To the reader: each result here is what a machine-learned model estimates the named functional would give, not a calculation or measurement. Some random noise has been added.

If surrogate HSE06 hybrid DFT is used for the F–H complex (F$_{i}$–H$_{F}$) in CaF$_{2}$ (calcium fluoride) (Fm-3m), the resulting complex binding energy for neutral pair from neutral constituents (isolated defects minus complex) is 3.58 eV.
Entry for a Cr–Fe defect pair (Cr_{i}–Fe_{Ge}) in zincblende SiGe (F-43m, an ordered alloy): surrogate HSE06 hybrid DFT binding energy (positive if they attract) (between neutral defects) = about 2.5 eV.
With surrogate HSE06 hybrid DFT, the pairing energy (positive = bound) for neutral pair from neutral constituents for a complex of a scandium interstitial defect and antimony on a lattice site in silicon-I is 0.8 eV.
Estimated interfacial segregation energy for an interstitial Ni atom at the Si(111) face beneath a layer of Zr5Ge3 (Mn5Si3 type) (remark: an idealized interface) (surrogate r2SCAN meta-GGA): -1.9 eV.
Turning to a vacancy–Be defect pair (Va_O–Be_Ce) in ceria (cerium(IV) oxide), the surrogate HSE06 hybrid DFT binding energy Eb (neutral defects, positive means attraction) amounts to about 3.2 eV.
